Estimated by a model fitted to DFT

surrogate HSE gives a molybdenum–nitrogen defect pair (Mo_Ga–N_O) in beta-Ga₂O₃ a binding energy (positive if they attract) (Fermi level at mid-gap) of 1.12 eV. ML-HSE predicts that Mg on Ga's site next to Y on Ga's site in InGaZnO4 (P2/m) (an ordered alloy) (remark: shallow levels aren't counted) has a transition level above valence band (0/-1) of 0.56 eV. ML-estimated HSE predicts that a silver–barium defect pair (Ag_Hf–Ba_Hf) in m-HfO₂ has a binding energy (positive if they attract) (Ag_Hf(-1) + Ba_Hf(-2) → Ag_Hf–Ba_Hf(-3)) of 0.99 eV. ML-r²SCAN gives Vac_Zr-mediated B_Zr diffusion in monoclinic ZrO₂ (P2₁/c) (q=-5) a migration barrier of 2.01 eV. ML-estimated HSE gives a sodium–scandium defect pair (Na_Hf–Sc_Hf) in HfZrO₄ (Pc) (ordered alloy phase) a binding energy (positive if they attract) (Na_Hf(+1) + Sc_Hf(-1) → Na_Hf–Sc_Hf(0)) of 0.84 eV. ML-estimated HSE predicts that a fluorine–beryllium defect pair (F_N–Beᵢ) in GaN has a binding energy (positive if they attract) (F_N(0) + Be_i(+2) → F_N–Be_i(+2)) of 0.7 eV. ML-predicted HSE predicts that an yttrium–zirconium defect pair (Y_Ti–Zr_Ti) in anatase TiO₂ (I4₁/amd) (remark: shallow levels aren't counted) has a transition level above valence band (0/-1) of 0.96 eV. ML-estimated r²SCAN gives Vac_Be-mediated Ge_Be diffusion in wurtzite BeO (P6₃mc) (q=0) a migration barrier of 2.31 eV. ML-HSE gives the zinc–vacancy pair (Zn_Ge–Vac_Ge) in Ge a binding energy (positive if they attract) (Fermi level at mid-gap) of 0.74 eV. estimated HSE predicts that a beryllium–hafnium defect pair (Be_Si–Hf_C) in 4H-SiC (remark: shallow levels aren't counted) has a transition level above valence band (+2/+1) of 0.65 eV. ML-estimated HSE gives La on In's site next to interstitial In in zinc-blende InP (F-43m) (remark: shallow levels aren't counted) a transition level above valence band (+3/+1) of 0.68 eV. surrogate HSE gives a fluorine–germanium defect pair (F_O–Ge_Zn) in ZnO a binding energy (positive if they attract) (F_O(+1) + Ge_Zn(+2) → F_O–Ge_Zn(+3)) of -1.32 eV. estimated r²SCAN gives silicon hopping between interstitial positions in cuprite Cu₂O (Pn3̄m) (q=+2) a migration barrier of 0.78 eV. surrogate r²SCAN gives silicon hopping between interstitial positions in bixbyite Y₂O₃ (Ia3̄) (q=+2) a migration barrier of 1.51 eV. ML-r²SCAN predicts that Vac_Zn-mediated Mo_Zn diffusion in ZnTe (q=+2) has a migration barrier of 1.79 eV. ML-predicted HSE gives a boron–tantalum defect pair (B_Si–Ta_Si) in beta-Si₃N₄ (P6₃/m) (remark: shallow levels aren't counted) a transition level above valence band (0/-1) of 4.32 eV.